Properties predicted by machine learning for possibly hypothetical materials (not calculations):

| Formula | Symmetry | Case | Theory | Remark | Result |
|---|---|---|---|---|---|
| Y2Sc4AgSn2Ru5 | C2/c | - | ML-r²SCAN | - | ωp 2.36 eV |
| Ca3Hf2ZnSi5Pt3 | P3m1 | - | ML-r²SCAN | without LO-TO splitting | ω_max(Γ) 368 cm-1 |
| a-Si0.8B0.2O1.9–single-layer MoS2 interface | - | - | ML-r2SCAN with hybrid band edges | a learned potential made the glass; this method failed a lab check | conduction-band offset ΔEc (Si0.8B0.2O1.9 relative to MoS2) 3.39 eV |
| Na2HgSi2O6 | Fdd2 | - | ML-r²SCAN | - | εs 7.2 |
| Mn2Co5SiB2 | P4/mbm | - | ML-r²SCAN | - | modulus of rigidity 137 GPa |
| Se solute in Al at 500 K | - | - | ML-r²SCAN | - | grain boundary segregation free energy -0.92 eV |
| a-Ca-Te-Ti-S (29 at.% Te, 23 at.% Ti and 5 at.% S, balance Ca) | - | - | ML-r2SCAN with HSE06's shift | a learned potential made the glass; this method failed a lab check | estimated Tauc gap energy ET 2.28 eV |
| C2H8AsNO3 | P21 | - | ML-r²SCAN | - | electronic part of the relative permittivity (εel) 2.69 |
| ScGaO2 | P63/mmc | - | ML-r²SCAN | - | room-temperature resistivity 32.5 uOhm cm |
| Rb2Ce2S5 | Cmce | (010) face | ML-r2SCAN+rVV10 | - | surface formation energy 0.41 J/m² |
| In0.4375Ga0.5625As0.9375Sb0.0625–Zn0.25Cd0.125Mg0.625Se heterointerface, pseudomorphic on InP(001) | - | - | ML-HSE06+SOC | this method failed a lab check | barrier height for electrons going from In0.4375Ga0.5625As0.9375Sb0.0625 to Zn0.25Cd0.125Mg0.625Se 0.75 eV |
| Ba3Pt7Ag2 | R-3m | - | ML-r²SCAN | - | bulk modulus B0 118 GPa |
| GaSnAsO4 | P21/c | - | ML-r2SCAN+rVV10 | - | heat of formation -1.63 eV per atom |
| ZnCu8B2Ir5Pt | P4/mbm | neutral Ir monovacancy, Ir-rich regime | ML-r²SCAN | - | defect formation enthalpy ΔHf 0.94 eV |
| Li2YSe3 | P21/c | - | ML-r2SCAN+rVV10 | - | CBM effective mass 0.72 mₑ |
| Sc2GaF9 | P-3m1 | S on F's site, in the growth that favours it most | ML-r2SCAN with HSE06 band edges | further charges may be stable | formation energy (EF = Eg/2) 2.57 eV |